## Y5TiS4 in C2/m
ML-r2SCAN results
optical dielectric constant (real part, 633 nm): -3.7

## ZrTe$_{3}$(001) [P2$_{1}$/m] deposited on WP$_{2}$(010) [Cmc2$_{1}$]
ML-r2SCAN+rVV10 results
V$_{CPD}$: -0.17 eV

## LaPt2Si3 in C2/m
ML-r2SCAN results
lowest of the three principal unscreened plasma energies: 2.01 eV

## InP in No. 12, hydrogen interstitial defect
ML-r2SCAN+rVV10, against HSE06's band edges results
ionization energy of the deepest defect level, measured from the nearer band edge: 0.288 eV

## Ti$_{13}$CoSi$_{2}$MoPd$_{3}$ in No. 147
ML-r2SCAN results
current spin polarization: 1 %

## Ni$_{5}$Ga$_{2}$Cu$_{2}$ in No. 12
ML-r2SCAN results
crystal binding energy relative to isolated atoms: 4.24 eV per atom

## La$_{4}$AsP$_{2}$N in No. 63
ML-r2SCAN+rVV10 results
pressure coefficient of the band gap dE_g/dP: -38 meV/GPa

## TbS$_{2}$ in No. 14, 300 K
ML-r2SCAN results
off-diagonal contribution to lattice thermal conductivity in percent: 6.3

## CoO$_{2}$ in No. 166
ML-r2SCAN+rVV10 results
magnetic energy difference ΔE = E$_{other}$ − E$_{FM}$ (lowest-energy other order): -7 meV per magnetic atom

## HfZrV$_{2}$As$_{2}$ in No. 107
ML-r2SCAN results
magnetic energy difference ΔE = E$_{other}$ − E$_{FM}$ (lowest-energy other order): -32 meV per magnetic atom

## CaYPrAl in No. 216
ML-r2SCAN results
absorptive part of the interband relative permittivity at 1.25 eV: 28.6

## Ta$_{2}$AlCuRu$_{2}$Pt$_{2}$ in No. 99
ML-r2SCAN results
DOS at E$_{F}$: 0.375 per eV per atom